| crystal | symmetry | method | remark | result |
|---|---|---|---|---|
| Sr2HoSbO6 | Fm-3m | ML-DFT (r2SCAN) | - | valence-band hole effective mass 2.05 m₀ |
| Hf5Si3 contact on InP (001) | - | ML-DFT (r2SCAN) | - | interfacial energy σ -0.04 J/m2 |
| Au2 Cu1 O3 Se3 | Pca21 | ML-r2SCAN and r2SCAN+rVV10 | - | εs 10.2 |
| Mo2SiO6 | P21 | ML-DFT (r2SCAN) | - | bulk modulus 248 GPa |
| amorphous Al46Si44Sc6Y4 oxynitride with 27% N | - | ML-hybrid DFT (HSE06) | a learned potential made the glass | predicted bandgap with tail states 4.39 eV |
| Al1 Co2 Fe2 (01-15) | R-3m | ML-DFT (r2SCAN) | - | electron work function 4.75 eV |
| RbTiNbO5 | Pnma | ML-DFT (r2SCAN) | - | modulus of rigidity (G) 36.2 GPa |
| Ta3Co | Pm-3n | ML-DFT (r2SCAN) | - | ħω_p 3.26 eV |
| tetragonal TeO2 (100) grown on cubic SiGe (110) | - | ML-r2SCAN+rVV10 with HSE06 band edges | - | valence band step from SiGe to TeO2 -2.35 eV |
| In2 La1 Rh1 (010) | Cmcm | ML-DFT (r2SCAN) | - | surface energy per unit area 0.91 J/m2 |
| As1 Na1 Ni1 S4 | Pca21 | ML-r2SCAN+U and HSE06 | - | ε∞ 5.01 |
| Co1 Mn1 S2 (110) | Immm | ML-DFT (r2SCAN) | - | E_ads(H) from r2SCAN 0.25 eV |